All values below are estimates from a machine-learned model of what the named method would give, not calculations or measurements. Some random noise has been added.

At the ML-predicted r2SCAN level, the segregation energy (best interface site versus semiconductor bulk, negative values favour pile-up) for the H interstitial where YSi (CrB type) meets Ge(110) (remark: an idealized interface) is -1.0 eV.
If you need the interfacial dopant segregation energy for the GdSi (FeB type)/Ge(001) heterointerface hosting an extra Na atom between lattice sites (remark: an idealized interface), ML-predicted r2SCAN gives -2.0 eV.
With exchange and correlation described by ML-predicted r2SCAN, the interface segregation energy for In on the Si sublattice at the Si(001) face beneath a layer of amorphous Al0.6Si0.4O1.7 (remark: an idealized interface; a learned potential made the glass) is about -0.2 eV.
Next is one Al atom in an interstitial position at the interface between LaGe and SiGe(110) (remark: an idealized interface), where ML-predicted r2SCAN puts the solute segregation energy (energy with the dopant at its preferred interface site less that with it in the semiconductor) at -2.9 eV.
Applied to a single Ta interstitial at the interface of Lu on Si(110) (remark: an idealized interface), ML-predicted r2SCAN gives the interface segregation energy (referenced to the dopant inside the semiconductor, negative if the best interface site attracts it) as -3.3 eV.
If ML-predicted r2SCAN is used for Bi on a host lattice site at the amorphous Ta0.7La0.3O2.2/Si(001) interface (remark: an idealized interface; a learned potential made the glass), the resulting bulk-to-interface transfer energy (dopant energy at the best interface site minus that in the semiconductor) is about -0.59 eV.
The ML-predicted r2SCAN number for the segregation energy (best interface site versus semiconductor bulk, negative values favour pile-up) of a single Ni interstitial in the interfacial region of NbPtSi/Ge(001) (remark: an idealized interface) is -1.9 eV.
With the ML-predicted r2SCAN functional, the segregation energy (best interface site versus semiconductor bulk, negative values favour pile-up) for Ru at an interstitial site placed at the amorphous HfSiO4-on-Si(001) interface (remark: an idealized interface; a learned potential made the glass) works out to about 0.2 eV.
Within the ML-predicted r2SCAN approximation, the segregation energy per dopant atom for an interface between Zr2Si and Ge(111) containing Si occupying one Ge site (remark: an idealized interface) takes the value about -0.5 eV.
In the ML-predicted r2SCAN description of interstitial Zr located at the Si(001)/Hf4CuSi4 (relaxed from COD 7213544) boundary (remark: an idealized interface), the segregation energy (energy change on moving the dopant from inside the semiconductor to its most stable interface site) is -2.8 eV.
Our ML-predicted r2SCAN estimate of the segregation energy per dopant atom for Sn substituting for Si at the interface that SiGe(110) forms with YB12 (remark: an idealized interface) is -0.09 eV.
With exchange and correlation described by ML-predicted r2SCAN, the segregation energy (final minus initial energy as the dopant leaves the semiconductor interior for the best interface site) for ZrGe2 on Ge(111) with an extra Nb atom between lattice sites at the interface (remark: an idealized interface) is about -2.5 eV.
Within the ML-predicted r2SCAN approximation, the segregation energy (final minus initial energy as the dopant leaves the semiconductor interior for the best interface site) for the Ni2Ga3/Si(110) heterointerface hosting a substitutional B atom (remark: an idealized interface) takes the value about -0.71 eV.
For a system consisting of a single Al atom replacing Si at the boundary between Si(001) and a film of amorphous Tb2O3 (remark: an idealized interface; a learned potential made the glass), the ML-predicted r2SCAN interface segregation energy is about -1.1 eV.
Q: What is the ML-predicted r2SCAN dopant segregation energy (positive if the dopant prefers the semiconductor interior to every interface site) for RhTe2 on Ge(110) with P substituting for Ge at the interface (remark: an idealized interface)? A: -1.2 eV.
ML-predicted r2SCAN puts the segregation energy per dopant atom for the Cr_i defect sitting between the amorphous Al0.8Y0.2O1.5 film and the Ge(001) surface (remark: an idealized interface; a learned potential made the glass) at about -2.06 eV.
Result for substitutional Be at the buried interface of Ti3Au (relaxed from COD 1510314)-covered Si(001) (remark: an idealized interface), ML-predicted r2SCAN level, interfacial segregation energy: about -1.8 eV.
Going by ML-predicted r2SCAN, the segregation energy (negative when the best interface site is more stable than a site inside the semiconductor) for H at an interstitial site where Pt2Sn3 (relaxed from COD 1522860) meets Si(001) (remark: an idealized interface) should be about -0.66 eV.
